glassy Ti17.2Si13.9Y2.7O66.2 was studied in ML-DFT-r2SCAN (remark: a learned potential made the glass), where its predicted bandgap with tail states equals 3.1 eV. Within ML-r2SCAN+rVV10, MgSrNBr (R3m) is found to have a formation enthalpy of -1.4 eV atom⁻¹. Within ML-r2SCAN+U, Ca2TiO4 (I41/amd) is found to have a bulk modulus B of 111 GPa. Sr3ZnPa2O9 (P1) was studied in ML-PBE0, where its predicted E_g equals 5.7 eV. Within ML-r2SCAN+rVV10, Ag2CdGeS4 (No. 28) is found to have a r2SCAN-BTE orientationally averaged lattice thermal conductivity at 300 K in the isotopically pure limit of 0.6 W m-1 K-1. Within ML-DFT-r2SCAN, a Sr3Zn(O2)4(1 1 0) slab (No. 140) is found to have a surface energy σ of 0.7 J/m^2. LaSnF (No. 147) was studied in ML-vdW-DF-cx, where its formation enthalpy equals -2.3 eV atom⁻¹. glassy Ta18.5Zr11.8O69.7 was studied in ML-r2SCAN with HSE06's shift (remark: a learned potential made the glass; this method failed a lab check), where its predicted optical band gap (Tauc) equals 4.7 eV. Within ML-r2SCANh, BeSi2GeP6 (No. 2) is found to have an ε_s of 11. Within ML-DFT-r2SCAN, a CsSc2Te4(0 0 1) slab (No. 10) is found to have a work function of 2.3 eV. Within ML-r2SCAN+rVV10, Pnma Ca2Sn(101) on R-3 CaSnF6(01-12) (remark: this method failed a lab check) is found to have an ideal work of separation of 2.4 J/m^2. A Ho substitutional on Zn in ZnBeSi2N4 (No. 82) was studied in ML-DFT-HSE06 (remark: further charges may be stable; 4f levels left out), where its (+1/0) level relative to the valence band maximum equals 4.7 eV.